Machine-learning estimates for known or invented materials.

crystalline NbTcC2 gate on ZrO2, interfacial oxygen 2 nm⁻²
functional: ML-DFT (r2SCAN)
remark: a learned potential made the glass; this method failed a lab check
effective work function: 4.2 eV

NiMo gate on ZrO2, interfacial oxygen 4.5 nm⁻²
functional: ML-DFT (r2SCAN)
remark: a learned potential made the glass; this method failed a lab check
effective work function: 4.5 eV

crystalline CuNb on amorphous Al2O3 with 4.5 O/nm² between them
functional: ML-DFT (r2SCAN)
remark: a learned potential made the glass; this method failed a lab check
effective work function: 4.4 eV

Ru3Fe gate on ZrO2
functional: ML-DFT (r2SCAN)
remark: a learned potential made the glass; this method failed a lab check
effective work function: 4.5 eV

Fe3Mg gate on ZrO2, interfacial oxygen 7 nm⁻²
functional: ML-DFT (r2SCAN)
remark: a learned potential made the glass; this method failed a lab check
effective work function: 3.9 eV

AlTi gate on HfO2, interfacial oxygen 2 nm⁻²
functional: ML-DFT (r2SCAN)
remark: a learned potential made the glass; this method failed a lab check
effective work function: 3.7 eV

Sc3Au gate on ZrO2
functional: ML-DFT (r2SCAN)
remark: a learned potential made the glass; this method failed a lab check
effective work function: 3.6 eV

Tc3Ag on amorphous HfO2
functional: ML-DFT (r2SCAN)
remark: a learned potential made the glass; this method failed a lab check
effective work function: 4.0 eV